Estimates from a network trained on simulations for real and hypothetical materials (not first-principles results)

Q: What does ML-r2SCAN give for scandium technetium telluride (Sc2Tc2Te7) (Fd-3m, No. 227) (at 300 K)?
A: The κ_lat without phonon-isotope scattering is 1.77 W/m-K.

Task: estimate the ML-r2SCAN+rVV10 result for rhombohedral Al2O3 (01-12)/hexagonal WS2 (0001) (remark: this method failed a lab check).
Answer: ideal work of separation (W_sep) 0.44 J/m2

Q: What does ML-r2SCAN with HSE06 band edges give for a vacancy on the scandium sublattice in Sc2Si2O7 (C2/m, No. 12) (in the growth that favours it most) (remark: further charges may be stable)?
A: The formation energy ΔEf with the Fermi level at the center of the bandgap is 3.11 eV.

Q: What does ML-r2SCAN give for gallium titanium oxide (Ga4TiO8) (C2/m, No. 12)?
A: The shear modulus is 79 GPa.

Q: What does ML-r2SCAN+rVV10 with HSE06 band edges give for Fm-3m LaS(100) on Pnma Sb2Se3(100) (remark: this method failed a lab check)?
A: The Schottky barrier to the conduction band is 0.10 eV.

Q: What does ML-HSE06 with spin-orbit coupling give for Be2Si3C4 (P-4m2, No. 115)?
A: The predicted band gap is 1.47 eV.

Q: What does ML-r2SCAN+rVV10 with HSE06 band edges give for a substitutional magnesium impurity at the indium site in Na2In2TeS6 (C2/m, No. 12) (remark: further charges may be stable)?
A: The (0/−) level relative to the valence band maximum is 0.26 eV.

Task: estimate the ML-r2SCAN+rVV10 with HSE06 band edges result for monolayer arsenene on Mg(10-10) (remark: this method failed a lab check).
Answer: Schottky barrier to the conduction band 0.50 eV

Task: estimate the ML-r2SCAN result for a (105)-oriented surface of Zn8GaSi7Sb16 (I-4, No. 82).
Answer: surface energy 0.65 J/m2

Q: What does ML-r2SCAN+rVV10 give for the (221) surface of TcI (Cmcm)?
A: The electron work function is 4.35 eV.

Task: estimate the ML-r2SCAN+rVV10 with HSE06 band edges result for BaWO4 (101) with a Rh (001) overlayer.
Answer: Schottky barrier to the conduction band 2.55 eV

Q: What does ML-r2SCAN+rVV10 give for ScAsSe4 (C2/m, No. 12) (remark: without LO-TO splitting)?
A: The highest-frequency Γ mode without LO–TO splitting is 299 cm⁻¹.

Task: estimate the ML-r2SCAN result for Sr4Ca2La3Sb3O18 (P21/c).
Answer: effective hole mass 6.8 m_e

Q: What does ML-r2SCAN+rVV10 with HSE06 band edges give for monolayer SnSe2 on Tl(0001) (remark: this method failed a lab check)?
A: The Schottky barrier to the conduction band is 0.04 eV.

Q: What does ML-r2SCAN with HSE06 band edges give for Hf2Ga on AlN(0001) (remark: this method failed a lab check)?
A: The Schottky barrier to the conduction band is 2.50 eV.

Q: What does ML-r2SCAN give for glassy Si33B50N12H5 (at.%, density 2.179 g/cm³) (remark: a learned potential made the glass)?
A: The zero-frequency dielectric constant is 15.9.

Task: estimate the ML model of a dielectric-dependent hybrid + spin-orbit coupling result for the KTaO3–NaNbO3 heterointerface (substrate: BaTiO3(001)) (remark: this method failed a lab check).
Answer: ΔEc (second layer relative to the first layer) -0.39 eV

Task: estimate the ML-r2SCAN with hybrid band edges result for amorphous Ti0.8Ba0.2O1.8 on 4H-SiC (remark: a learned potential made the glass; this method failed a lab check).
Answer: ΔEc (insulator relative to the semiconductor) -0.24 eV

Q: What does ML-r2SCAN give for amorphous SiO2/HfO2 with an oxide layer of 75% Na and 25% Sc (remark: a learned potential made the glass; this method failed a lab check; the HfO2 is largely crystalline)?
A: The change in threshold voltage is -1.308 V.

Task: estimate the ML-r2SCAN with HSE06's shift result for glassy Sb7Te50Se43 (remark: a learned potential made the glass; this method failed a lab check).
Answer: predicted optical band gap Eg from the Tauc plot 0.68 eV

Task: estimate the ML-r2SCAN result for a (20-1)-oriented surface of zinc beryllium oxide (Zn3Be2O5) (P21, No. 4).
Answer: surface energy 1.18 J/m2

Task: estimate the ML-r2SCAN+rVV10 with HSE06 band edges result for rhombohedral InF3 (10-11) on top of rhombohedral CaPdF6 (10-11), fit 3.
Answer: ΔEv (film relative to the substrate) -1.17 eV

Q: What does ML-r2SCAN with HSE06's shift give for glassy (HfO2)0.662(Al2O3)0.299(SiO2)0.039 (remark: a learned potential made the glass; this method failed a lab check)?
A: The predicted optical band gap Eg from the Tauc plot is 5.75 eV.

Task: estimate the ML-r2SCAN result for Ta3Mo in contact with a-HfO2 (remark: a learned potential made the glass; this method failed a lab check).
Answer: effective work function of the metal on the dielectric 3.76 eV